Estimates for ideal, clean interfaces

{"formula": "TaN(10-11) [P-6m2] grown on tetragonal Fe2B(101)", "xc": "ML-estimated r2SCAN+rVV10", "interface separation energy [J m-2]": 4.09}
{"formula": "C15 YPt2(110) grown on TiSi2(021) [Cmcm]", "xc": "ML-estimated r2SCAN+rVV10", "interface separation energy [J m-2]": 3.61}
{"formula": "fcc Cu(110) grown on TaN(10-10) [P-6m2]", "xc": "ML-estimated r2SCAN+rVV10", "interface separation energy [J m-2]": 2.01}
{"formula": "orthorhombic YGe(010) grown on tetragonal Y2BiO2(001)", "xc": "ML-estimated r2SCAN+rVV10", "interface separation energy [J m-2]": 2.07}
{"formula": "R-3 NaBiO3(0001) on Pm-3m SrTiO3(100)", "xc": "ML-estimated r2SCAN+rVV10", "interface separation energy [J m-2]": 0.88}
{"formula": "orthorhombic SrSn(001) grown on cubic TbHg(100)", "xc": "ML-estimated r2SCAN+rVV10", "interface separation energy [J m-2]": 1.66}
{"formula": "hexagonal Hf5Si3(10-10) grown on tetragonal Zn3P2(100)", "xc": "ML-estimated r2SCAN+rVV10", "remark": "this method failed a lab check: work of separation", "interface separation energy [J m-2]": 2.85}
{"formula": "cubic ThN(100) grown on perovskite GdGaO3(001)", "xc": "ML-estimated r2SCAN+rVV10", "remark": "this method failed a lab check: work of separation", "interface separation energy [J m-2]": 2.09}